Surrogate-model predictions for possibly hypothetical materials.

At the ML-hybrid DFT (HSE06) level, the (001) face of VTlO₂F₂ (space group P2₁/m) (from the bulk band edges) shows an ionization potential of 7.14 eV. At the ML-hybrid DFT (HSE06) level, the (11-20) face of ordered GeTe₀.₂Se₀.₈ (space group R3m) (from the bulk band edges) shows an ionization potential of 4.72 eV. At the ML-hybrid DFT (HSE06) level, the (010) face of NiAl₂F₈ (space group C2/m) (from the bulk band edges) shows an ionization potential of 10.34 eV. According to ML-hybrid DFT (HSE06), the (10-12) face of TaCoSr₂O₆ (space group P-62c) (from the bulk band edges) has an ionization potential of 7.30 eV.